CrN2 / ML-estimated nanoindentation hardness / 47.4 GPa

Cr5In3 / ML-estimated nanoindentation hardness / 4.78 GPa